Estimates for ideal, clean interfaces

hexagonal C (0001)/Cr (111) interface by ML-r2SCAN+rVV10 -> work of separation 0.77 J/m²
Nb3Se4 (10-10)/Ni3Se2 (01-12) interface by ML-r2SCAN+rVV10 -> work of separation 0.99 J/m²
Ta2C (0001)/ScNi2 (111) interface by ML-r2SCAN+rVV10 -> work of separation 5.16 J/m²
Ibam Ti6Ge5(010) on Im-3m Nb(110) by ML-r2SCAN+rVV10 -> work of separation 3.75 J/m²
P-3m1 SrMg2Bi2(10-11) on R-3c CaCO3(0001) by ML-r2SCAN+rVV10 -> work of separation 0.66 J/m²
TiRe (111)/cubic GeTe (111) interface by ML-r2SCAN+rVV10 (remark: this method failed a lab check: work of separation) -> work of separation 3.28 J/m²
Immm Nb3B4(001) on R-3m RbPrSe2(0001) by ML-r2SCAN+rVV10 (remark: this method failed a lab check: work of separation) -> work of separation 0.41 J/m²
TiGe2 (010)/Ca3VN3 (010) interface by ML-r2SCAN+rVV10 (remark: this method failed a lab check: work of separation) -> work of separation 1.17 J/m²
Pb (111)/BaF2 (111) interface by ML-r2SCAN+rVV10 (remark: this method failed a lab check: a work of adhesion's change between two substrates) -> work of separation 0.31 J/m²
Immm CsS(011) on I-42d CdSnAs2(110) by ML-r2SCAN+rVV10 -> work of separation 0.39 J/m²
Pnma LaScO3(100) on P21/c Ca3WO6(010) by ML-r2SCAN+rVV10 -> work of separation 2.72 J/m²
Fm-3m Ac(100) on F-43m GaAs(100) by ML-r2SCAN+rVV10 (remark: this method failed a lab check: work of separation) -> work of separation 2.71 J/m²